Machine-learning estimates, not calculations

1. orthorhombic Pb2OClF (010) with a cubic MgO (100) overlayer: estimated r2SCAN+rVV10 work of separation (WoS) 0.27 J/m2
2. I4/mcm W2B(211) on P213 ZrOS(110): estimated r2SCAN+rVV10 (remark: this method failed a lab check: work of separation) work of separation (WoS) 2.09 J/m2
3. tetragonal ZrS (001) with a hexagonal PtSn (10-10) overlayer: estimated r2SCAN+rVV10 work of separation (WoS) 0.75 J/m2
4. cubic YIr2 (111) with a cubic YPt2 (111) overlayer: estimated r2SCAN+rVV10 work of separation (WoS) 4.8 J/m2
5. rhombohedral Bi2Se3 (0001) with an orthorhombic Rb2PtS2 (011) overlayer: estimated r2SCAN+rVV10 work of separation (WoS) 0.35 J/m2
6. Re (0001)/RuB2 (110) (ruthenium diboride type) interface: estimated r2SCAN+rVV10 (remark: this method has passed no lab check, and failed one on pairs that react) interfacial cleavage energy 5.04 J/m2
7. cubic KBr (100) with an orthorhombic YGe (111) overlayer: estimated r2SCAN+rVV10 (remark: this method failed a lab check: work of separation) work of separation (WoS) 0.44 J/m2
8. F-43m BeTe(110) on Fm-3m Rb2PbCl6(110): estimated r2SCAN+rVV10 work of separation (WoS) 0.71 J/m2
9. cubic ScN (100) with a TiSi2 (010) (Fddd) overlayer: estimated r2SCAN+rVV10 (remark: this method failed a lab check: work of separation) work of separation (WoS) 1.16 J/m2
10. orthorhombic Y3Ge5 (010) with a cubic Cu (110) overlayer: estimated r2SCAN+rVV10 work of separation (WoS) 2.22 J/m2
11. orthorhombic BaBr2 (101) with a cubic NiSi2 (111) overlayer: estimated r2SCAN+rVV10 (remark: this method failed a lab check: work of separation) work of separation (WoS) 0.38 J/m2
12. TiAl (101)/TiN (001) (rock salt type) interface: estimated r2SCAN+rVV10 (remark: this method has passed no lab check, and failed one on pairs that react) interfacial cleavage energy 2.05 J/m2
13. P42/nmc Nb4O5(101) on P63/mmc SrCuAs(10-10): estimated r2SCAN+rVV10 (remark: this method failed a lab check: work of separation) work of separation (WoS) 1.51 J/m2
14. Im-3m Ta(110) on R-3m Ba2PCl(10-14): estimated r2SCAN+rVV10 (remark: this method failed a lab check: work of separation) work of separation (WoS) 1.44 J/m2
15. hexagonal WC (10-10) with a cubic TiC (100) overlayer: estimated r2SCAN+rVV10 work of separation (WoS) 3.2 J/m2
16. I41/amd Mo2N(001) on Imma BaAg2(112): estimated r2SCAN+rVV10 work of separation (WoS) 1.96 J/m2
17. Fm-3m Pt(100) on P4/nmm InBi(102): estimated r2SCAN+rVV10 work of separation (WoS) 2.85 J/m2
18. Pmc21 AlGaN2(100) [wurtzite (11-20)] on P3121 AlPO4(10-10): estimated r2SCAN+rVV10 work of separation (WoS) 1.48 J/m2
19. orthorhombic Ru2Si (001) with a cubic VTc (100) overlayer: estimated r2SCAN+rVV10 work of separation (WoS) 5.19 J/m2
20. cubic LuPd (100) with an orthorhombic Cr3C (010) overlayer: estimated r2SCAN+rVV10 work of separation (WoS) 3.98 J/m2
21. cubic PaIr3 (111) with a tetragonal Nb3Si2 (100) overlayer: estimated r2SCAN+rVV10 work of separation (WoS) 4.18 J/m2
22. cubic VH2 (111) with an orthorhombic Cu3Al (100) overlayer: estimated r2SCAN+rVV10 work of separation (WoS) 2.21 J/m2
23. rhombohedral CsICl2 (10-11) with a rhombohedral KErS2 (0001) overlayer: estimated r2SCAN+rVV10 work of separation (WoS) 0.48 J/m2
24. tetragonal AlGaAs2 (100) [zincblende (110)] with a monoclinic TlAsS2 (001) overlayer: estimated r2SCAN+rVV10 work of separation (WoS) 0.42 J/m2
25. orthorhombic RuAs2 (010) with a hexagonal YB2 (10-10) overlayer: estimated r2SCAN+rVV10 (remark: this method failed a lab check: work of separation) work of separation (WoS) 2.82 J/m2
26. rhombohedral AgScO2 (11-20) with a cubic Rh (111) overlayer: estimated r2SCAN+rVV10 (remark: this method failed a lab check: work of separation) work of separation (WoS) 1.74 J/m2
27. Cmcm FeAl6(001) on P63/mmc GaS(0001): estimated r2SCAN+rVV10 (remark: this method failed a lab check: work of separation) work of separation (WoS) 0.55 J/m2
28. tetragonal Ni2B (211) with a cubic Pb (100) overlayer: estimated r2SCAN+rVV10 work of separation (WoS) 2.2 J/m2
29. hexagonal ThNi2 (0001) with a cubic YbHg (110) overlayer: estimated r2SCAN+rVV10 work of separation (WoS) 2.88 J/m2
30. cubic TiPtGe (100) with a cubic PaAs (100) overlayer: estimated r2SCAN+rVV10 (remark: this method failed a lab check: work of separation) work of separation (WoS) 3.01 J/m2
31. Nb (110)/Si-terminated CoSi (111) (FeSi type) interface: estimated r2SCAN+rVV10 (remark: this method has passed no lab check, and failed one on pairs that react) interfacial cleavage energy 4.45 J/m2
32. tetragonal Sr2ZnN2 (001) with a tetragonal VNi3 (001) overlayer: estimated r2SCAN+rVV10 (remark: this method failed a lab check: work of separation) work of separation (WoS) 1.59 J/m2